Estimates for ideal, clean interfaces

[surrogate r2SCAN+rVV10] BaTiF6(10-10) [R-3m] covered by NbTe2(10-1) [C2/m] (remark: this method failed a lab check: work of separation): work of separation W_sep = 0.22 J m⁻²